Neural-network predictions

formula	space group	case	theory	remark	trap level E$_t$ − E$_v$ (0/-1) [eV]
chalcopyrite AgInTe$_2$	-	In vacancy defect	ML-r2SCAN with HSE06 band edges	further charges may be stable	0.15
ScInTe3	Cmc21	Al on Te's site	ML-HSE06	further charges may be stable	0.66
BiInSe$_3$	R3m	N-on-Se substitution	ML-r2SCAN+rVV10 with HSE06 band edges	further charges may be stable	0.02
GaTe	P63/mmc	N on Te's site	ML-r2SCAN+rVV10 with HSE06 band edges	further charges may be stable	0.05